Machine-learning estimates, not calculations

bixbyite In₂O₃, gallium-nitrogen pair (Ga_{O}–Nᵢ) by surrogate HSE06 → pairing energy (Fermi level at the host's own trapped hole's level, positive = bound) -2.32 eV
YF3 [Pnma], I migration by the vacancy mechanism, orthorhombic, on F's site, paired with a vacancy of F, charge +1 by ML-r2SCAN → migration barrier 1.74 eV
4H-SiC [P63mc], Bi on C's site next to interstitial N by ML-predicted HSE06 → pairing energy (neutral pair from neutral constituents, positive = bound) 1.55 eV
wurtzite GaN [P63mc], Lu on Ga's site next to Y on Ga's site by ML-estimated HSE06 → pairing energy (neutral pair from neutral constituents, positive = bound) -0.07 eV
baddeleyite (ZrO₂), arsenic-iron pair (As_{Zr}–Feᵢ) by ML-HSE06 → pairing energy (Fermi energy at the conduction band edge, positive = bound) 0.75 eV
rutile TiO₂ [P4₂/mnm], copper-sodium pair (Cuᵢ–Naᵢ) by ML-estimated HSE06 → pairing energy (Cuᵢ⁺² + Naᵢ⁺¹ → (Cuᵢ-Naᵢ)⁺³, positive = bound) 0.03 eV
rutile SnO2 [P42/mnm], La on Sn's site next to Ta on Sn's site by ML-estimated HSE06 (remark: shallow levels aren't counted) → (+1/0) CTL above the VBM 0.44 eV
B1 MgO, aluminum-nitrogen pair (Al_{Mg}–Nᵢ) by ML-predicted HSE06 (remark: shallow levels aren't counted) → (+4/+3) CTL below the CBM 6.4 eV
α-Al2O3 [R-3c], Mg on Al's site next to interstitial F by ML-predicted HSE06 → pairing energy (Fermi energy at the conduction band edge, positive = bound) -0.1 eV
wurtzite AlN, oxygen dopant on a nitrogen site paired with a vanadium interstitial by ML-estimated HSE06 (remark: shallow levels aren't counted) → (+4/+3) CTL above the VBM 0.92 eV
hexagonal BN, selenium diffusing interstitially, 2+ charge state by ML-estimated r2SCAN → migration barrier 0.48 eV
wurtzite ZnO [P63mc], Na on Zn's site next to Sb on Zn's site by estimated HSE06 → pairing energy (neutral pair from neutral constituents, positive = bound) 3.12 eV